- amorphous Lu82Ti18 oxide: ML-r2SCAN+rVV10 (remark: a learned potential made the glass) average bond distance 2.19 angstrom
- amorphous Zr68Cr19Ta13 oxide: ML-r2SCAN+rVV10 (remark: a learned potential made the glass) average bond distance 2.08 angstrom
- Si₀.₆B₀.₁₉Mg₀.₁₅Ge₀.₀₆Ox glass: ML-r2SCAN+rVV10 (remark: a learned potential made the glass) average bond distance 1.66 angstrom
- amorphous Nb42Ge24Si19Mo15 oxide: ML-r2SCAN+rVV10 (remark: a learned potential made the glass) average bond distance 1.84 angstrom
- Si₀.₄₆₅C₀.₅₃₅:H glass (29 at.% H, 2.448 g/cm3): ML-r2SCAN+rVV10 (remark: a learned potential made the glass) average bond distance 1.88 angstrom
- amorphous Si94O6 at 2.470 g/cm³: ML-r2SCAN+rVV10 (remark: a learned potential made the glass) average bond distance 2.30 angstrom
- glassy Zr–Zn–Hf (47 at.% Zr, 32 at.% Zn and 21 at.% Hf): ML-DFT-r2SCAN (remark: a learned potential made the glass) average bond distance 3.06 angstrom
- amorphous Fe74B9Cr12Co5: ML-DFT-r2SCAN (remark: a learned potential made the glass) average bond distance 2.55 angstrom
- amorphous Lu79Si21 oxide: ML-r2SCAN+rVV10 (remark: a learned potential made the glass) average bond distance 2.15 angstrom
- Ge–Se–S glass (10 at.% Ge, 81 at.% Se and 9 at.% S): ML-r2SCAN+rVV10 (remark: a learned potential made the glass) average bond distance 2.35 angstrom
- C:H glass (18 at.% H, 3.035 g/cm3): ML-r2SCAN+rVV10 (remark: a learned potential made the glass) average bond distance 1.51 angstrom
- Sn–Sb–Se glass (8 at.% Sn, 23 at.% Sb and 69 at.% Se): ML-r2SCAN+rVV10 (remark: a learned potential made the glass) average bond distance 2.61 angstrom
- amorphous Hf52La41Sr7 oxide: ML-r2SCAN+rVV10 (remark: a learned potential made the glass) average bond distance 2.30 angstrom
- glassy Co–Zr–Nb (78 at.% Co, 11 at.% Zr and 11 at.% Nb): ML-DFT-r2SCAN (remark: a learned potential made the glass) average bond distance 2.64 angstrom
- Se–S glass (86 at.% Se and 14 at.% S): ML-r2SCAN+rVV10 (remark: a learned potential made the glass) average bond distance 2.32 angstrom
- LaSrGeOx glass (La:Sr:Ge = 78:12:10): ML-r2SCAN+rVV10 (remark: a learned potential made the glass) average bond distance 2.42 angstrom
- amorphous Si24As27Se49: ML-r2SCAN+rVV10 (remark: a learned potential made the glass) average bond distance 2.35 angstrom
- InTeOx glass (In:Te = 78:22): ML-r2SCAN+rVV10 (remark: a learned potential made the glass) average bond distance 2.12 angstrom
- In-La-O-N glass (cation ratio In:La = 81:19, N/(N+O) = 0.48): ML-r2SCAN+rVV10 (remark: a learned potential made the glass) average bond distance 2.30 angstrom
- amorphous Co72B7Fe10Y11: ML-DFT-r2SCAN (remark: a learned potential made the glass) average bond distance 2.60 angstrom
- In₀.₆₇Zn₀.₁₈Si₀.₁₅Ox glass: ML-r2SCAN+rVV10 (remark: a learned potential made the glass) average bond distance 2.07 angstrom
- amorphous Si37Se45Ti18: ML-r2SCAN+rVV10 (remark: a learned potential made the glass) average bond distance 2.36 angstrom
- Hf₀.₇₂La₀.₁₉Al₀.₀₉Ox glass: ML-r2SCAN+rVV10 (remark: a learned potential made the glass) average bond distance 2.17 angstrom
- amorphous Sb34Se23Hf43: ML-r2SCAN+rVV10 (remark: a learned potential made the glass) average bond distance 2.81 angstrom